vanadium lead boride V3PbB5 [No. 187] by ML-r²SCAN → bulk modulus 149 GPa
strontium aluminum germanide SrAl2Ge2 [No. 164], Al/Ge site exchange, charge: 0 by ML-r²SCAN → E_f (close antisite pair) 2.22 eV
Zn3Be3Ti2Zr2O14 [No. 2] by ML-r²SCAN → average lattice thermal conductivity κL at room temperature without isotope scattering (Boltzmann transport equation, r2SCAN) 5.3 W/m·K
amorphous Ga28Se49Te23 by ML-r²SCAN (remark: a learned potential made the glass) → static k value 16.5
Zr4NiRu2In [R-3m] by ML-r²SCAN → estimated energy band gap 0.00 eV
potassium silver zinc chloride KAgZn2Cl6 [No. 15] by ML-r2SCAN+rVV10 → CBM effective mass 0.43 m_e
tantalum molybdenum sulfide Ta4MoS10 [No. 8], neutral molybdenum vacancy defect, in the molybdenum-rich limit by ML-r2SCAN+rVV10 → defect formation energy 6.01 eV
barium platinum gallium phosphide Ba2Pt7GaP3 [No. 62] by ML-r²SCAN → rigidity modulus 37.8 GPa
indium aluminum phosphide InAlP2 [No. 160], phosphorus-on-aluminum antisite defect by ML-HSE06 (remark: further charges may be stable) → (0/+) donor level above the valence band 1.11 eV
Sr0.5Pb0.5ZrO3/BaSn0.5Ti0.5O3 on Ba0.5Sr0.5HfO3(001) by an ML model of a dielectric-dependent hybrid + SOC (remark: this method failed a lab check) → CBO (BaSn0.5Ti0.5O3 relative to Sr0.5Pb0.5ZrO3) -0.71 eV
Al2MgSiN4 [No. 31] by ML-HSE06, on the structure from r2SCAN → high-frequency dielectric constant (HSE06) 4.05
InAs1−xPx (x = 0.1875)/gallium antimonide heterostructure (substrate: AlAs0.375Sb0.625(001)) by ML-HSE06 + SOC (remark: this method failed a lab check) → CBO (GaSb relative to InAs0.8125P0.1875) 0.92 eV
amorphous Ge41S34Te25 by ML-r²SCAN (remark: a learned potential made the glass) → static k value 16.3
SrxCa1−xTiO3 (x = 0.5)/mercury titanate heterostructure (substrate: LSAT(001)) by an ML model of a dielectric-dependent hybrid + SOC (remark: this method failed a lab check) → VBO (Sr0.5Ca0.5TiO3 relative to HgTiO3) -0.88 eV
Ca2Ni4GeNb3 [No. 115] by ML-r²SCAN → bulk modulus 118 GPa
LaPb3/silicon(110) interface, with interfacial H by ML-r²SCAN → interfacial energy 0.59 J m-2